Machine-learned estimates follow: all values approximate what the named method would give, and none is a calculation or measurement. Some random noise has been added.

We report the ML-r2SCAN+rVV10 relaxed separation work for NiAl(110) on HfO2(111) (baddeleyite structure) with 8.9 Cl atoms per square nanometre trapped beneath the film (remark: this method failed a lab check: a work of adhesion's change between two substrates) as 0.56 J/m^2.
Q: What is the ML-r²SCAN interface segregation energy for one Pd atom in an interstitial position at the interface of Ru on Si(110) (remark: an idealized interface)? A: about -2.2 eV.
Next is the N-Fe pair (N_Ge–Feᵢ) in zinc blende SiGe (chemically ordered alloy), where ML-HSE06 puts the binding energy (positive if they attract) (between neutral defects) at 2.1 eV.
If you need the complex binding energy (positive if bound) for neutral pair from neutral constituents for a pair made of an O vacancy and a Ni substitutional on Ti (VO–NiTi) in rutile (TiO₂), ML-HSE06 gives about 3.3 eV.
Next is the dopant-decorated vacancy N4V in diamond-cubic Ge (Fd-3m), where ML-HSE06 puts the vacancy-dopant cluster binding energy (amount by which the neutral cluster lies below all its isolated neutral parts) at 7.16 eV.
Entry for an Ag_i-H_i pair in α-quartz germanium dioxide: ML-HSE06 complex binding energy (positive means attraction) for neutral pair from neutral constituents = 1.3 eV.
For one C atom in an interstitial position in the interfacial region of Pt2Si (ThH2 type)/SiGe(001) (remark: an idealized interface), the ML-r²SCAN minimum segregation energy (interface minus semiconductor interior, at the most favourable site) is -0.2 eV.
System: Co(0001) on TiC(110) (rock salt structure) with an amount of Cl equivalent to 0.45 ML trapped beneath the film (remark: not checked against measurements); functional: ML-r²SCAN; relaxed work of separation: 0.7 J/m^2.
For the association energy for neutral defects (energy released on pairing) for the Hf-Na pair (Hf_Be–Na_i) in bromellite (BeO), the ML-HSE06 value is 0.03 eV.
Using ML-r2SCAN+rVV10, we find that the relaxed work of separation for Os(0001) bonded to ZrO2(101) (tetragonal zirconia structure) with 8.8 atoms of P per square nanometre in between (remark: this method failed a lab check: a work of adhesion's change between two substrates) is 1.2 J/m^2.
Here the interfacial segregation energy for Au at an interstitial site at the interface that Ge(110) forms with Zr3Si2 (U3Si2 type) (remark: an idealized interface) is given by ML-r²SCAN as -2.06 eV.
Modelling a single Zr interstitial at the plane of contact between amorphous Al0.6Nd0.4O1.5 and Si(001) (remark: an idealized interface; a learned potential made the glass) with ML-r²SCAN, one finds that the dopant segregation energy (positive if the dopant prefers the semiconductor interior to every interface site) is about -0.54 eV.
For reference, the ML-HSE06 binding energy E<sub>b</sub> (neutral pair from neutral constituents, isolated defects minus complex) for a nearest-neighbor N<sub>O</sub>–H<sub>i</sub> pair in rutile SnO<sub>2</sub> (P4<sub>2</sub>/mnm, tetragonal) is 3.1 eV.
Question: For one Cl atom in an interstitial position located at the Si(001)/amorphous Y0.6B0.4O1.5 boundary (remark: an idealized interface; a learned potential made the glass), what is the segregation energy per dopant atom in ML-r²SCAN? Answer: -5.2 eV.
For a film of Pd(111) on RuO2(100) (rutile structure) with 0.20 ML of O at the interface (remark: not checked against measurements), the ML-r²SCAN relaxed work of adhesion is about 1.4 J/m^2.
Result for Sr incorporated on the Si sublattice next to the Co interstitial (Sr_Si–Co_i) in zinc-blende Si0.5Ge0.5 (compositionally ordered alloy), ML-HSE06 level, binding energy (neutral defects, isolated defects minus complex): 1.77 eV.
